Within ML-r²SCAN, the (110) facet of LiTl$_{2}$GaF$_{6}$ (Fm-3m, #225) is found to have a surface energy per unit area of 0.32 J/m2.